Machine-learning estimates for known or invented materials:

| crystal | functional | interfacial energy γ [J/m²] |
|---|---|---|
| Nb<sub>3</sub>Te contact on SiGe (001) | ML-r²SCAN | 0.59 |
| Ti<sub>3</sub>Sb contact on CdSe (0001) | ML-r²SCAN | -0.45 |
| Fe<sub>3</sub>Si contact on InGaP<sub>2</sub> (001) | ML-r²SCAN | 1.60 |
| Sn<sub>4</sub>As<sub>3</sub> contact on Si (110), with segregated Se | ML-r²SCAN | 0.43 |
| Er on InAs(001) | ML-r²SCAN | -3.15 |
| AuZn contact on Si (111), with segregated F | ML-r²SCAN | -0.43 |
| VIr contact on GaAs (001) | ML-r²SCAN | 1.23 |
| Pt<sub>3</sub>Ga contact on GaP (001) | ML-r²SCAN | 0.35 |
| ZrC on 3C-SiC(001) | ML-r²SCAN | 2.44 |
| Na contact on N-terminated diamond (111) | ML-r²SCAN | 3.54 |
| TiCu<sub>2</sub>Al contact on InAlAs<sub>2</sub> (110) | ML-r²SCAN | 0.96 |
| Yb on Ge(110) | ML-r²SCAN | -1.87 |